Values estimated by a neural network for real and hypothetical materials (not calculations)

Calculations on orthorhombic Ca2YSbO6 (Pmma) with ML-r²SCAN yield a hole mass parallel to the c-axis of 4.5 m_0.

With ML-r2SCAN+rVV10, we obtain for trigonal BaMgSbH (P3m1) a hole mass parallel to the c-axis of 1.89 m_0.

With ML-r²SCAN, we obtain for rhombohedral In2H4Ni (R-3) a hole mass parallel to the c-axis of 1.02 m_0.

With ML-r2SCAN+U, we obtain for trigonal NaZnVCl6 (P-31c) a hole mass parallel to the c-axis of 9.2 m_0.

With ML-r2SCAN+rVV10, we obtain for monoclinic C3H4F2CuN2S (P21/c) a hole mass parallel to the c-axis of 6.0 m_0.

With ML-r2SCAN+rVV10, we obtain for monoclinic GaRhCl6 (C2) a hole mass parallel to the c-axis of 3.1 m_0.

With ML-r²SCAN, we obtain for rhombohedral SrSc2SnO6 (R3) a hole mass parallel to the c-axis of 6.2 m_0.

With ML-r2SCAN+U, we obtain for FrSrMnO4 (P-4m2) a hole mass parallel to the c-axis of 8.2 m_0.